These notes report only estimates from a machine-learned model of what the named methods would give, not calculations or measurements. Some random noise has been added.

We consider Ca(Ge)-Wᵢ in zinc-blende Si₀.₅Ge₀.₅ (F-43m, ordered alloy structure), for which the ML-predicted HSE06 binding energy (positive if they attract) (between neutral defects) is 2.11 eV.
In the case of a vacancy of O next to Te on O's site in α-Al2O3 (R-3c), the binding energy E$_{b}$ (neutral defects, positive if bound) from ML-predicted HSE06 is about 1.71 eV.
When the complex formed by a Br substitutional and an In substitutional in silicon-I is treated with ML-predicted HSE06, the binding energy (positive if they attract) (between neutral defects) is about 2.4 eV.
Entry for the TiN(001)/N-ended Ta2N(-12-11) junction incorporating 12.7 P atoms per square nanometre (remark: not checked against measurements): ML-predicted r2SCAN relaxed separation work = 0.5 J/m2.
ML-predicted r2SCAN predicts the segregation energy (minimum dopant energy over interface sites minus its energy within the semiconductor) for substitutional C on the Si site at the junction of In and Si(110) (remark: an idealized interface) to be -0.6 eV.
Question: For a defect pair of substitutional zirconium and the carbon interstitial in diamond cubic Si, what is the binding energy Eb (neutral defects, > 0 is attractive) in ML-predicted HSE06? Answer: about 2.02 eV.
Applied to the Cu(111)/MoO2(-101) interface after the addition of Zr at 4.9 atoms per nm² (remark: this method has passed no lab check, and failed one on pairs that react), ML-predicted r2SCAN+rVV10 gives the relaxed separation work (lower of the values for leaving the impurity on the film or on the substrate) as about 1.9 J/m2.
System: an overlayer of In(101) on polar orthorhombic hafnia-structured HfO2(100) with 5.3e14 atoms/cm² of O at the buried interface (remark: this method failed a lab check: a work of adhesion's change between two substrates); functional: ML-predicted r2SCAN+rVV10; impurity-modified work of separation: about 1.6 J/m2.
The ML-predicted r2SCAN data give the relaxed separation work (lower of the values for leaving the impurity on the film or on the substrate) for an overlayer of Ir(111) on rock salt-structured TaN(001) with B at 0.87 monolayer coverage at the buried interface (remark: not checked against measurements) as about 3.3 J/m2.
Within the ML-predicted r2SCAN+rVV10 approximation, the interfacial work of separation for Tl(0001)/MgF2(101) with 3.0e14 Si atoms per square centimetre between film and substrate (remark: this method failed a lab check: a work of adhesion's change between two substrates) takes the value 0.27 J/m2.
At the ML-predicted r2SCAN level, the segregation energy (dopant energy at the best interface site minus that inside the semiconductor) for the H_i defect at an interface site in the Os (hcp)/Si(111) stack (remark: an idealized interface) is -0.30 eV.
The relaxed separation work for a film of Ga(010) on Y2O3(110) with C at 7.6 atoms per nm² at the interface (remark: not checked against measurements), according to ML-predicted r2SCAN, is 0.7 J/m2.
Note that the ML-predicted HSE06 binding energy of the complex for neutral defects (isolated defects minus complex) for Se replacing O paired with an O self-interstitial in IGZO (P2/m, no. 10, an ordered alloy) is about -0.3 eV.
